# Properties predicted by machine learning (not first-principles results)

| compound | space group | case | theory | remark | result |
|---|---|---|---|---|---|
| ordered Ba₀.₅Sr₀.₅Te₀.₅Se₀.₅(01-12) surface | R3m, rhombohedral | from the bulk band edges | ML-r2SCAN+rVV10 | - | valence band maximum below the vacuum level 4.59 eV |
| SrAg2GeSe3Te | P1 | - | ML-r2SCAN+rVV10 | without LO-TO splitting | top zone-centre optical mode 278 cm⁻¹ |
| Ba₈Mn₃Ta₄O₂₄ | P-3m1, trigonal | - | ML-HSE06 hybrid DFT | - | estimated E_gap 3.51 eV |
| amorphous 57.5Al₂O₃·36.2MgO·6.3TiO₂ | - | - | an ML model of a learned potential | - | mass density 2.90 g cm⁻³ |
| ZrBi(101) surface | Pnma, orthorhombic | - | ML-r2SCAN meta-GGA | - | E_surf 0.76 J/m2 |
| a-Ge₁₀Si₁₀P₄Se₇₆ | - | - | ML-r2SCAN+rVV10 | a learned potential made the glass | tensile modulus 12.6 GPa |
| Pm-3m BaSnO3(110) on Pnma Sb2S3(101), fit 2 | - | - | ML-r2SCAN+rVV10 with HSE06 band edges | - | VBM of BaSnO₃ relative to Sb₂S₃ -1.99 eV |
| Ba₃Rh₇As₂ | R-3m, rhombohedral | - | ML-r2SCAN meta-GGA | - | G 38.8 GPa |
| FeSiNi₂B₃ | P1, triclinic | - | ML-r2SCAN meta-GGA | - | E_form -0.18 eV per atom |
| LaPd₂BiSb | P2₁/m, monoclinic | - | ML-HSE06 hybrid DFT | - | estimated E_gap 0.00 eV |
| Ca₂Pd₂Pt₂P₃(114) surface | I-4m2, tetragonal | - | ML-r2SCAN meta-GGA | - | ΔE_O* (r2SCAN) -0.35 eV |
| Ru₃Tc on a-SiO₂ | - | - | ML-r2SCAN meta-GGA | a learned potential made the glass | unrelaxed W_sep 0.99 J/m2 |